Estimates from a network trained on simulations for real and hypothetical materials (not first-principles results):

Q: What does ML-r2SCAN+D3 give for amorphous As27Ge10S63 (remark: a learned potential made the glass)?
A: The energy of formation per atom is -0.13 eV per atom.